Rough figures, taken from calculations and perturbed at random.

If approximate HSE06 is used for a complex of Ca at the Al position and Ca at the Al position (CaAl–CaAl) in aluminium nitride, the resulting acceptor ionization energy (0/1-) is 0.9 eV.
System: the Si0.75Ge0.25/Si(001) heterostructure with an interfacial Ge or Si atom replaced by N (impurity sheet density 1.69×10¹⁴ cm⁻²) (remark: another sort of site lies lower; the alloy is an ordered stand-in; a nearly equal site gives another shift); functional: approximate HSE06; energy change on moving the impurity from the main interface site to the Ge site in the second atomic layer of Si0.75Ge0.25: 0.1 eV.
The table lists the approximate r2SCAN E_rel (lowest found at r = 4.5 Å, q = +1, zero at the nearest pair) for a complex of Si at the Ga position and Sc at the Ga position (SiGa–ScGa) in gallium mononitride as about 0.13 eV.
For a system consisting of diffusion of interstitial Cu in aluminium arsenide (1+ charge state), the approximate HSE06 3D migration barrier is about 0.55 eV.
What does approximate r²SCAN+rVV10 with HSE06 band edges give for the conduction band step from BaTiO3 to BiOCl of the tetragonal BiOCl(001)/rhombohedral BaTiO3(11-20) heterointerface? -0.9 eV.
When Si0.5Ge0.5 contacted by amorphous Ti0.50(Si,Ge)0.50 (sample 3) with B in place of Ge at site 3 of plane 4 (neighboring atoms: 3 Ge, 1 Si) is treated with approximate HSE06 (Ansatz, unrelaxed), the bulk-to-site segregation energy is -0.2 eV.
For F on O's site next to Zr on La's site in hexagonal La2O3 (P-3m1), the transition level ε(2+/1+) measured from the VBM expected from approximate HSE06 is 4.68 eV.
The valence band step from WSeTe to BiTeI for a WSeTe/BiTeI heterobilayer (remark: unreliable, as it has next to no gap; this method failed a lab check: barrier for holes), according to approximate r²SCAN+rVV10 with HSE06 band edges, is -1.6 eV.
The predicted Eb for neutral pair from neutral constituents (positive = bound) for a complex of a F interstitial and Ga at the Si position (F_i–Ga_Si) in 4H-carborundum (P63mc, hexagonal), using approximate HSE06, is about 2.0 eV.
Going by approximate r2SCAN, the grain boundary segregation free energy for Ca in the Ti matrix (T = 500 K) should be about -0.05 eV.
